Surrogate-model predictions

Formula & Functional & Remark & Work of separation [J/m²] \\
\hline
LaRh(010) [Cmcm] deposited on YSi$_2$(10-10) [P6/mmm] & ML-predicted r2SCAN+rVV10 & - & 2.54 \\
Pd(001)/Ta-terminated Ta$_2$B(001) & ML-predicted r2SCAN+rVV10 & this method has passed no lab check, and failed one on pairs that react & 5.52 \\